Machine-learning estimates, not calculations

compound	symmetry	case	method	result
ZnO	-	Re(Zn) diffusing via V(Zn) in charge state +3, wurtzite	ML-HSE06	diffusion barrier 2.26 eV
SiC	P63mc	vacancy-mediated Ru diffusion, 4H, on Si's site, paired with a vacancy of Si, charge -1	estimated HSE06	migration barrier 3.81 eV